crystal  method  remark  work of separation [J/m²]
Ir(001)/molybdenum disilicide-type WSi₂(001)  ML-r²SCAN+rVV10  this method failed a lab check  5.55
Au(001) on ZrC(001) (rock salt structure)  ML-r²SCAN+rVV10  this method failed a lab check  2.20